Estimates for ideal, clean interfaces

film of tetragonal BAsO₄(100) on tetragonal GeO₂(101)
functional: surrogate r²SCAN+rVV10
work of separation W_sep: 0.4 J/m^2

Pmmn CuTe(001) on Pnma TiB(101)
functional: surrogate r²SCAN+rVV10
work of separation W_sep: 2.4 J/m^2

Fd-3m LaNi2(110) on Fm-3m Rb2PtCl6(100)
functional: surrogate r²SCAN+rVV10
remark: this method failed a lab check: work of separation
work of separation W_sep: 1.5 J/m^2

film of bcc Cr(110) on body-centered cubic W(100)
functional: surrogate r²SCAN+rVV10
work of separation W_sep: 4.5 J/m^2